Task: estimate the ML-r2SCAN result for the TaSi2/SiGe(110) contact.
Answer: interface energy E_int 1.62 J m⁻²

Q: What does ML-r2SCAN give for the Zr2Ga/AlGaN2(0001) contact?
A: The interface energy E_int is -0.76 J m⁻².

Task: estimate the ML-r2SCAN result for the Pd3B/AlGaN2(0001) contact.
Answer: interface energy E_int 1.35 J m⁻²

Q: What does ML-r2SCAN give for the CaBi2/SiGe(110) contact?
A: The interface energy E_int is 0.37 J m⁻².

Q: What does ML-r2SCAN give for the LaSi2/c-BN(001) contact?
A: The interface energy E_int is 3.06 J m⁻².

Q: What does ML-r2SCAN give for the EuSi2/Si(100) contact?
A: The interface energy E_int is 1.17 J m⁻².

Q: What does ML-r2SCAN give for MgCu2 on GaSb(001)?
A: The interface energy E_int is 0.55 J m⁻².

Task: estimate the ML-r2SCAN result for the ScPd3/Ge(100) contact.
Answer: interface energy E_int 0.33 J m⁻²

Q: What does ML-r2SCAN give for the WIr3/ZnO(10-10) contact?
A: The interface energy E_int is 2.47 J m⁻².

Task: estimate the ML-r2SCAN result for ZrNi3 on Cd2SeTe(001).
Answer: interface energy E_int 0.69 J m⁻²

Q: What does ML-r2SCAN give for the Sc5Si3/Si(111) contact, with interfacial S?
A: The interface energy E_int is -0.15 J m⁻².

Task: estimate the ML-r2SCAN result for the ZrIr3/Si(100) contact, with interfacial In.
Answer: interface energy E_int -0.03 J m⁻²